Approximate values from a learned model.

We ran ML-DFT (r2SCAN) on Zr6TiRh2 (space group P-62m) and found that its optical reflectivity R at 450 nm is 55 %.
We ran ML-DFT (r2SCAN) on Zr2PdGa (space group Amm2) and found that its optical reflectivity R at 450 nm is 46 %.
We ran ML-DFT (r2SCAN) on HfPd3 (space group Cmcm) and found that its optical reflectivity R at 450 nm is 55 %.
We ran ML-DFT (r2SCAN) on CdCoAuP (space group P4/nmm) and found that its optical reflectivity R at 450 nm is 48 %.